Estimated by a model fitted to DFT

bixbyite In2O3, Be on In's site next to Mg on In's site | ML-estimated HSE06 | neutral-state association energy: 0.93 eV
zinc-blende InP [F-43m], first-neighbour pair formed by the Cd_In substitutional defect and Sc at a site normally held by In | estimated HSE06 | binding energy (positive if they attract) (Fermi level at the conduction band's bottom): 0.01 eV
β-Si3N4, C interstitial beside Al substituting for Si | ML-predicted HSE06 | binding energy (positive if they attract) (Al_Si(-1) + C_i(+2) → Al_Si–C_i(+1)): 1.71 eV
A-La2O3, Te on O's site next to interstitial O | ML-HSE06 | binding energy (positive if they attract) (Te_O(+4) + O_i(0) → Te_O–O_i(+4)): 2.2 eV
HfO2 [Pca21], phosphorus on the hafnium site paired with tungsten substituting for hafnium | ML-HSE06 | binding energy (positive if they attract) (P_Hf(+1) + W_Hf(0) → P_Hf–W_Hf(+1)): 0.29 eV
3C-SiC, Ag at a C site next to B at a Si site | estimated HSE06 | energy gain upon Ag_C(0) + B_Si(-1) → Ag_C–B_Si(-1): 1.97 eV
silicon, complex of the Cl_Si substitutional defect and a single Ca atom replacing Si at nearest-neighbour separation | ML-HSE06 | stabilization energy of the pair in Ca_Si(-1) + Cl_Si(+1) → Ca_Si–Cl_Si(0): 3.02 eV
diamond-cubic Ge [Fd-3m], nearest-neighbour configuration of Au on the Ge sublattice and Li at an interstitial site | ML-predicted HSE06 | binding energy of the pair in charge state -1: 0.81 eV
SiGe, ordered as zinc blende (the real alloy is random), substitutional lanthanum on the germanium sublattice paired with sulfur at a germanium site | estimated HSE06 | complex binding energy, La_Ge(-1) + S_Ge(+2) → La_Ge–S_Ge(+1): 1.08 eV
bulk 2H-MoS2, Ga substituting for S next to Ti in place of one Mo atom | surrogate HSE06 | binding energy (attraction positive) for Ga_S(+1) + Ti_Mo(0) → Ga_S–Ti_Mo(+1): 0.91 eV
zinc-blende GaAs, Cd_Ga-V_Ga pair | ML-predicted HSE06 | fixed-charge binding energy for Cd_Ga(-1) + v_Ga(0) + h⁺ → Cd_Ga–v_Ga(0): 0.84 eV
monoclinic ZrO2 [P21/c], Cl on O's site next to Re on Zr's site | ML-estimated HSE06 | stabilization energy of the pair in Cl_O(+1) + Re_Zr(+3) → Cl_O–Re_Zr(+4): -0.34 eV
bulk hexagonal BN, nearest-neighbor pair of a sodium atom at an interstitial site and rhenium at a boron site | estimated HSE06 | energy released by the reaction Re_B(+1) + Na_i(+1) → Re_B–Na_i(+2): -0.32 eV
sapphire (Al2O3), S_O-Na_i complex | estimated HSE06 | pair binding energy (S_O(+1) + Na_i(+1) → S_O–Na_i(+2)): -0.13 eV
HfZrO4 [Pc], rhenium on the hafnium site beside a Ge_Zr substitution, an ordered alloy | surrogate HSE06 | binding energy (positive if they attract) (Ge_Zr(0) + Re_Hf(+1) → Ge_Zr–Re_Hf(+1)): 0.19 eV
fluorite CeO2, nearest-neighbour configuration of an interstitial Li atom and an extra Fe atom between lattice sites | ML-predicted HSE06 | binding energy for Fe_i(+2) + Li_i(+1) → Fe_i–Li_i(+3): 0.06 eV